Estimates for ideal, clean interfaces

We ran ML-r2SCAN+rVV10 on tantalum nitride (100) (Fm-3m) on a Ba2Nb5O9(001) (P4/mmm) substrate and found that its work of interfacial separation is 1.39 J m-2.
We ran ML-r2SCAN+rVV10 on ruthenium dioxide (110) (P42/mnm) on a nickel diantimonide (101) (Pnnm) substrate and found that its work of interfacial separation is 1.53 J m-2.
We ran ML-r2SCAN+rVV10 on Ta2GaC(0001) (P63/mmc) on a lanthanum bromide (10-10) (P63/m) substrate (remark: this method failed a lab check: work of separation) and found that its work of interfacial separation is 0.73 J m-2.
When boron subarsenide (10-11) (R-3m) on a cadmium selenide (110) (F-43m) substrate is calculated with ML-r2SCAN+rVV10, the work of interfacial separation is 1.46 J m-2.
When Zn(0001) on Sb2O3(100) (valentinite structure) is calculated with ML-r2SCAN+rVV10 (remark: this method failed a lab check: a work of adhesion's change between two substrates), the work of separation (WoS) is 0.19 J m-2.
We ran ML-r2SCAN+rVV10 on ScPd3(111) (Pm-3m) on a titanium(III) oxide (01-12) (R-3c) substrate and found that its work of interfacial separation is 2.32 J m-2.
We ran ML-r2SCAN+rVV10 on Pm-3n Nb3Ge(100) on Im-3m Na(100) and found that its work of interfacial separation is 1.28 J m-2.
We ran ML-r2SCAN+rVV10 on Pm-3n Nb3Sn(111) on P21/m PbTi3O7(101) (remark: this method failed a lab check: work of separation) and found that its work of interfacial separation is 1.89 J m-2.
When niobium phosphide (103) (I41md) on a lead chloride (100) (Pnma) substrate is calculated with ML-r2SCAN+rVV10 (remark: this method failed a lab check: work of separation), the work of interfacial separation is 0.55 J m-2.
We ran ML-r2SCAN+rVV10 on Pm-3n V3Ge(110) on Pm-3m SrHg(100) and found that its work of interfacial separation is 2.62 J m-2.
When lead telluride (100) (Fm-3m) on a Bi12GeO20(100) (I23) substrate is calculated with ML-r2SCAN+rVV10, the work of interfacial separation is 0.53 J m-2.
We ran ML-r2SCAN+rVV10 on tetrapalladium sulfide (100) (P-421c) on a TiTc(110) (Pm-3m) substrate and found that its work of interfacial separation is 4.57 J m-2.